## monoclinic CsNbSCl4 (space group C2)
ML-DFT-r2SCAN results
high-frequency dielectric constant ε∞ (r2SCAN): 3.35

## TiCu electrode on ZrO2, with 4.5 interfacial O atoms per nm²
ML-DFT-r2SCAN results
remark: a learned potential made the glass
unrelaxed work of adhesion: 3.97 J/m²

## crystalline NbVC2 electrode on ZrO2, with 4.5 interfacial O atoms per nm²
ML-DFT-r2SCAN results
remark: a learned potential made the glass
unrelaxed work of adhesion: 3.47 J/m²

## tetragonal GeO2 (space group P4/ncc), Ge_i, in the growth limit that most favours this defect
ML-r2SCAN+rVV10 with HSE06 band edges results
remark: further charges may be stable
defect formation enthalpy with the Fermi energy at midgap: 2.54 eV

## ScZrPt2Ge2 (space group R3m)
ML-DFT-r2SCAN results
bulk modulus: 143 GPa

## Mn3VCl8 (space group R-3m)
ML-r2SCAN+U+rVV10 results
bulk modulus: 25.0 GPa

## VGaO(PO4)2 (space group Pnma)
ML-r2SCAN+U results
valence-band hole effective mass: 5.0 m0

## orthorhombic FeNi3Al4 (space group Cmmm), (010)-oriented surface
ML-DFT-r2SCAN results
E_surf: 1.87 J/m²

## tetragonal CuIn2PS2 (space group I-4m2), Zn_i
an ML model of the study of a defect (r2SCAN, against HSE06's band edges) results
remark: further charges may be stable
defect formation energy at mid-gap under the most favorable growth conditions: 1.80 eV

## cubic CrCu2Te2S2O2 (space group Im-3)
ML-DFT-r2SCAN results
heat of formation: -0.60 eV per atom

## orthorhombic Ni3Mn2Nb(PO4)6 (space group Pnma)
ML-r2SCAN+U and HSE06 results
high-frequency dielectric constant ε∞: 3.46

## rhombohedral Hf2Ru3Ga2 (space group R3m)
ML-DFT-r2SCAN results
estimated band gap: 0.00 eV